Estimated by a model fitted to DFT

{"formula": "cubic ZrIr3(100)/hexagonal Co(0001)", "xc": "ML-r2SCAN+rVV10", "work of separation [J/m²]": 4.61}
{"formula": "hexagonal ThIr5(10-10)/cubic ZrIr3(110)", "xc": "ML-r2SCAN+rVV10", "work of separation [J/m²]": 4.42}
{"formula": "cubic Ti3AlC(111)/orthorhombic SrZnO2(001)", "xc": "ML-r2SCAN+rVV10", "remark": "this method failed a lab check: work of separation", "work of separation [J/m²]": 3.11}
{"formula": "cubic PbTe(100)/monoclinic Cu2SiSe3(010)", "xc": "ML-r2SCAN+rVV10", "work of separation [J/m²]": 0.45}